# Neural-network predictions for known or invented materials (not first-principles results)

Cd7CrF12 in R-3 by ML-r²SCAN -> DOS(EF) 0.07 per eV per atom